Machine-learning estimates, not calculations

At the ML-estimated HSE06 hybrid DFT level, Re substituting for Al adjacent to an interstitial vanadium atom in α-Al$_{2}$O$_{3}$ shows an association energy (isolated defects minus complex) for $\mathrm{Re_{Al}}$ (q = -1) + $\mathrm{vanadium_{i}}$ (q = 0) → ($\mathrm{Re_{Al}}$–$\mathrm{vanadium_{i}}$) (q = -1) of 2.33 eV.
According to ML-estimated HSE06 hybrid DFT, interstitial Ti diffusion in HfO$_{2}$ (space group No. 14) (monoclinic, singly positive) has a migration barrier of 2.83 eV.